A fitted model's guesses for materials that may not exist

ML-r2SCAN+rVV10 run on Zr2BH6C8N11 (P-1) finished: energy of formation = -0.24 eV/atom